Machine-learning estimates, not calculations

| Formula | Theory | Remark | Work of separation per unit area [J/m²] |
|---|---|---|---|
| rhombohedral BiAlO₃(112̄0) covered by hexagonal Nb₃Te₄(101̄0) | ML-predicted r²SCAN+rVV10 | this method failed a lab check: work of separation | 1.59 |
| I4/mmm TaNi2(110) on Fm-3m Pt(111) | ML-predicted r²SCAN+rVV10 | - | 5.1 |
| MgCu2-type YPt₂(100) covered by tetragonal CoPt(100) | ML-predicted r²SCAN+rVV10 | - | 3.79 |
| Pm-3m TmIn3(111) on C2/c SrGa4O7(100) | ML-predicted r²SCAN+rVV10 | this method failed a lab check: work of separation | 1.96 |
| hexagonal cadmium(0001) covered by tantalum nitride (101̄0) [P6̄m2] | ML-predicted r²SCAN+rVV10 | - | 0.84 |
| P3121 GeO2(10-10) on Cmcm Ca3VN3(010) | ML-predicted r²SCAN+rVV10 | - | 2.5 |
| tetragonal Hf₃Si₂(110) covered by cubic ruthenium aluminide (111) | ML-predicted r²SCAN+rVV10 | - | 5.63 |
| monoclinic magnesium tungstate (110) covered by hexagonal titanium(0001) | ML-predicted r²SCAN+rVV10 | this method failed a lab check: work of separation | 2.97 |
| I4/mmm Ba2ZnN2(001) on P63mc CdS(10-10) | ML-predicted r²SCAN+rVV10 | - | 0.99 |
| monoclinic AsS₂(100) covered by cubic LuPd(111) | ML-predicted r²SCAN+rVV10 | this method failed a lab check: work of separation | 3.82 |
| I4/mmm ZrAl3(001) on P63/m Nb3Te4(10-10) | ML-predicted r²SCAN+rVV10 | - | 1.46 |
| hexagonal YGa₂(112̄0) covered by FeB-type titanium monoboride (001) | ML-predicted r²SCAN+rVV10 | - | 3.06 |